Estimates, from a fitted model

# ML-estimated band gap [eV]
In₀.₆Sn₀.₄Te (No. 225), 0.43
Co₀.₈₅Zn₀.₁₅Te₁.₈₈, 0.22
NiGeN₂, 1.8
Ba0.04Sr0.96MoO4, 4.5
RhP₄ (No. 2), 0.46
Yb₃Si₆N₁₁ (No. 100), 3.0
Cs₂ZnSn₃S₈, 2.8
SmSc0.94Tb0.06O3, 5.5
Ti5.8Co0.2H2O13, 2.8
KNb(GeO₃)₃, 4.1
AgCd₂GaTe₄, 1.2
NaInGeSe₄, 2.3
ErMgNdO₄, 5.4
Ag₃TaTe₄, 1.7
Rb₂ZrAg₂Te₄, 1.7
bismuth selenochloride (BiSeCl), 1.5
Zn2FeClO6, 2.7
CsYSO, 4.0
AgGaGe3S8, 2.8
La₄GaSb₀.₈As₀.₂Se₉, 1.5
Cu₂ZnSn₀.₀₅Ge₀.₉₅S₄, 2.1
Na₂MgGe₃Se₈, 2.3
Cs₂Li₀.₈K₀.₂LuCl₆, 7.7
Au₁.₉₈Ga₀.₀₂O₃, 1.8
Zn₀.₂₉Mg₀.₇₁Ga₂O₄, 5.0
Y₂Te₀.₉₄S₀.₀₆Se₂, 1.7
Ba₁.₇₆₄H₂.₅₂₉I₀.₂₅Cl₀.₇₅, 3.1
BiPO3, 3.3
Na₃AsS₂Se₂, 2.3
DyScSnS₄ (No. 62), 1.6
BrRb₂S₈, 2.5
KNa₂PS₄, 3.7